Surrogate-model predictions

Pmmn Cu3Al(100) on Pm-3m LaPd3(111) by ML-predicted r²SCAN+rVV10 => ideal work of separation 2.77 J m⁻²
I4/mcm Ta2Si(101) on Im-3m W(111) by ML-predicted r²SCAN+rVV10 => ideal work of separation 5.13 J m⁻²
Ag(001) on YB6(111) (calcium hexaboride structure) by ML-predicted r²SCAN+rVV10 (remark: this method has passed no lab check, and failed one on pairs that react) => ideal work of separation 1.45 J m⁻²
Pm-3m CoGa(110) on Fd-3m LaPt2(110) by ML-predicted r²SCAN+rVV10 => ideal work of separation 2.96 J m⁻²
Pm-3m Ni3Si(100) on P63/mmc PdTe(10-11) by ML-predicted r²SCAN+rVV10 => ideal work of separation 2.86 J m⁻²
Pm3̄m YbIn(111)/P6/mmm HfB₂(101̄1) by ML-predicted r²SCAN+rVV10 => ideal work of separation 2.73 J m⁻²
P-6m2 MoC(11-20) on I4/m CsAgO(110) by ML-predicted r²SCAN+rVV10 (remark: this method failed a lab check: work of separation) => ideal work of separation 1.11 J m⁻²
Pnma PtGe(011) on Fm-3m Rb2Te(111) by ML-predicted r²SCAN+rVV10 (remark: this method failed a lab check: work of separation) => ideal work of separation 0.47 J m⁻²
P6₃/mmc CrSb(0001)/P3̄m1 MgBr₂(0001) by ML-predicted r²SCAN+rVV10 (remark: this method failed a lab check: work of separation) => ideal work of separation 0.32 J m⁻²
I4/mmm Th2N2Te(101) on I-42d AgInSe2(101) by ML-predicted r²SCAN+rVV10 => ideal work of separation 0.96 J m⁻²
Cmcm TaB(111) on R-3m RbSmO2(10-11) by ML-predicted r²SCAN+rVV10 (remark: this method failed a lab check: work of separation) => ideal work of separation 0.66 J m⁻²
Pm3̄m NdZn(110)/I4̄2d CuInSe₂(101) by ML-predicted r²SCAN+rVV10 (remark: this method failed a lab check: work of separation) => ideal work of separation 1.81 J m⁻²
C2/m CuAl(001) on R-3m NaLuS2(10-14) by ML-predicted r²SCAN+rVV10 (remark: this method failed a lab check: work of separation) => ideal work of separation 1.01 J m⁻²
Pm-3m SrHg(100) on Fm-3m Al(100) by ML-predicted r²SCAN+rVV10 => ideal work of separation 1.87 J m⁻²
P6₃/mmc Ru(101̄0)/Pm3̄m KMgF₃(100) by ML-predicted r²SCAN+rVV10 (remark: this method failed a lab check: work of separation) => ideal work of separation 0.84 J m⁻²
P6̄2m Pt₂Ge(101̄0)/P4/mcc TaTe₄(100) by ML-predicted r²SCAN+rVV10 => ideal work of separation 1.22 J m⁻²
R-3c GaF3(10-14) on Fm-3m CdO(100) by ML-predicted r²SCAN+rVV10 => ideal work of separation 0.77 J m⁻²
Cmcm HfSi₂(001)/Fm3̄m Cu(110) by ML-predicted r²SCAN+rVV10 => ideal work of separation 3.06 J m⁻²
P4/mbm Nb₃Si₂(110)/P3̄1m CaSb₂O₆(112̄0) by ML-predicted r²SCAN+rVV10 (remark: this method failed a lab check: work of separation) => ideal work of separation 3.88 J m⁻²
Fm3̄m Al(110)/Im3̄m Li(110) by ML-predicted r²SCAN+rVV10 => ideal work of separation 1.64 J m⁻²
Pm3̄m YPt₃(110)/P4̄m2 InGaAs₂(112) [zincblende (110)] by ML-predicted r²SCAN+rVV10 (remark: this method failed a lab check: work of separation) => ideal work of separation 3.04 J m⁻²
Pm3̄m ScAl₃(100)/Pm3̄m CsAu(110) by ML-predicted r²SCAN+rVV10 (remark: this method failed a lab check: work of separation) => ideal work of separation 1.34 J m⁻²
Fd3̄m LaPt₂(100)/Fm3̄m CsH(100) by ML-predicted r²SCAN+rVV10 (remark: this method failed a lab check: work of separation) => ideal work of separation 1.01 J m⁻²
P6₃/mmc CuScO₂(112̄0)/Fm3̄m NaCl(100) by ML-predicted r²SCAN+rVV10 => ideal work of separation 0.68 J m⁻²